Approximate values from a learned model for possibly hypothetical materials (not simulated directly):

ML-DFT-r2SCAN predicts that Ca3Ni6SiB2 in R-3m has a compression modulus of 117 GPa.